Machine-learning estimates, not calculations

{"compound": "Si2N2O", "space_group": "Cmc21", "system": "C migration by the interstitial mechanism, orthorhombic, charge -2", "method": "ML-predicted r²SCAN", "migration barrier [eV]": 2.18}
{"compound": "monoclinic HfO2", "system": "silver–nitrogen complex (Ag_Hf–N_i)", "method": "ML-HSE06", "complex binding energy (positive if bound) for Fermi level at the host's own trapped hole's level [eV]": 1}
{"compound": "wurtzite AlN", "space_group": "P63mc", "system": "Al on N's site next to a vacancy of N", "method": "ML-estimated HSE06", "remark": "shallow levels aren't counted", "transition level ε(−2/−3) measured from the VBM [eV]": 5.37}
{"compound": "diamond cubic Si", "system": "tungsten–chromium complex (W_Si–Cr_i)", "method": "ML-HSE06", "complex binding energy (positive if bound) for Fermi level at the valence band maximum [eV]": -0.32}
{"compound": "ZB GaAs", "system": "sodium–zinc complex (Na_Ga–Zn_Ga)", "method": "surrogate HSE06", "remark": "shallow levels aren't counted", "transition level ε(−2/−3) measured from the VBM [eV]": 0.75}
{"compound": "4H-SiC", "space_group": "P63mc", "system": "Cl on C's site next to F on C's site", "method": "estimated HSE06", "remark": "shallow levels aren't counted", "transition level ε(+3/+2) measured from the VBM [eV]": 1.5}
{"compound": "rhombohedral LaAlO3", "space_group": "R-3c", "system": "I on O's site next to P on Al's site", "method": "estimated HSE06", "complex binding energy (positive if bound) for neutral pair from neutral constituents [eV]": 0.95}
{"compound": "wurtzite GaN", "system": "vacancy–cobalt complex (V_Ga–Co_i)", "method": "ML-estimated HSE06", "complex binding energy (positive if bound) for V_Ga[−2] + Co_i[+1] -> (V_Ga–Co_i)[−1] [eV]": 3.91}
{"compound": "monoclinic ZrO2", "space_group": "P21/c", "system": "B on Zr's site next to P on O's site", "method": "surrogate HSE06", "remark": "shallow levels aren't counted", "transition level ε(+4/+2) measured from the VBM [eV]": 2.5}
{"compound": "C", "space_group": "Fd-3m", "system": "In on C's site next to interstitial Co", "method": "surrogate HSE06", "complex binding energy (positive if bound) for In_C[0] + Co_i[+1] -> (In_C–Co_i)[+1] [eV]": 1.01}
{"compound": "θ-Al2O3", "space_group": "C2/m, #12", "system": "iron hopping between interstitial positions, charge state 0", "method": "ML-HSE06", "migration barrier [eV]": 0.16}
{"compound": "zinc blende ZnTe", "space_group": "F-43m, #216", "system": "vanadium hopping between interstitial positions, charge state +2", "method": "ML-r²SCAN", "migration barrier [eV]": 0.88}
{"compound": "GaP", "space_group": "F-43m", "system": "Ni migration by the vacancy mechanism, zinc-blende, on Ga's site, paired with a vacancy of Ga, charge 0", "method": "ML-predicted r²SCAN", "migration barrier [eV]": 2.31}
{"compound": "zinc blende SiGe", "space_group": "F-43m, #216", "system": "complex of boron substituting for germanium and the vanadium interstitial, alloy with ordered site occupancy", "method": "ML-predicted HSE06", "remark": "shallow levels aren't counted", "transition level ε(+1/0) measured from the VBM [eV]": 0.61}
{"compound": "cuprite Cu2O", "space_group": "Pn-3m, #224", "system": "cobalt hopping between interstitial positions, charge state 0", "method": "surrogate r²SCAN", "migration barrier [eV]": 0.31}
{"compound": "HfZrO4", "space_group": "Pc, #7", "system": "nitrogen–vacancy complex (N_O–V_Hf), alloy with ordered site occupancy", "method": "surrogate HSE06", "remark": "shallow levels aren't counted", "transition level ε(−1/−2) measured from the VBM [eV]": 2.91}
{"compound": "ceria (CeO2)", "space_group": "Fm-3m", "system": "Si on Ce's site next to Si on Ce's site", "method": "ML-HSE06", "remark": "shallow levels aren't counted", "transition level ε(+2/+1) measured from the VBM [eV]": 0.82}
{"compound": "wurtzite BeO", "space_group": "P63mc, #186", "system": "V_Be-mediated La_Be diffusion, charge state -1", "method": "ML-predicted r²SCAN", "migration barrier [eV]": 2.59}
{"compound": "c-In2O3", "system": "nitrogen–sulfur complex (N_O–S_O)", "method": "ML-predicted HSE06", "complex binding energy (positive if bound) for neutral pair from neutral constituents [eV]": 0.49}
{"compound": "β-Si3N4", "system": "tin–beryllium complex (Sn_Si–Be_i)", "method": "surrogate HSE06", "complex binding energy (positive if bound) for Sn_Si[0] + Be_i[0] -> (Sn_Si–Be_i)[0] [eV]": 2.11}
{"compound": "h-BN", "space_group": "P63/mmc", "system": "As on B's site next to Mg on B's site", "method": "ML-predicted HSE06", "complex binding energy (positive if bound) for neutral pair from neutral constituents [eV]": 2.36}
{"compound": "bulk 2H-WSe2", "space_group": "P63/mmc, #194", "system": "indium hopping between interstitial positions, charge state +1", "method": "ML-predicted r²SCAN", "migration barrier [eV]": 1.53}
{"compound": "monoclinic Ga2O3", "system": "carbon–iodine complex (C_O–I_O)", "method": "surrogate HSE06", "remark": "shallow levels aren't counted", "transition level ε(+5/+3) measured down from the CBM [eV]": 2.33}
{"compound": "YOF", "space_group": "R-3m", "system": "vanadium migration by the interstitial mechanism, rhombohedral, charge +2", "method": "surrogate r²SCAN", "migration barrier [eV]": 1.58}